Estimates, from a fitted model

# ML-estimated energy gap [electron volts]
LaO$_{1.8}$Se$_{0.2}$: 3.94
Mg4VGe2N7: 3.11
FeSc$_2$S$_{3.3}$Se$_{0.7}$ (Fd$\bar{3}$m): 1.55
Mg$_{0.8}$Zn$_{0.2}$F$_2$: 10.32
CdTe$_{0.25}$Se$_{0.75}$: 1.49
Cs$_2$RbBi(FBr$_2$)$_2$: 3.02
MoAg$_4$S$_4$: 1.71
CaInIO$_2$: 3.39
Li$_3$SnBr$_6$: 2.25
KSc$_7$Te$_{11}$: 0.63
LiCuN: 1.28
Na$_3$Zn$_8$Ag$_3$Se$_6$S$_5$: 2.18
LaIrO$_3$: 1.21
RbCuZr$_{0.9}$Pt$_{0.1}$S$_3$ (Cmcm): 1.26
La$_2$Zr$_{1.06}$Ce$_{0.94}$O$_7$: 3.16
Yb$_{0.9}$Y$_{0.1}$O: 0.27